Compound  Method  Remark  Volumetric mass density [g/cm^3]
amorphous P-doped Al2O3 (12 cation % P)  ML-r2SCAN+rVV10  a learned potential made the glass  3.04
amorphous bismuth-tellurium-selenium (25 at.% Bi, 32 at.% Te and 43 at.% Se)  ML-r2SCAN+rVV10  a learned potential made the glass  5.93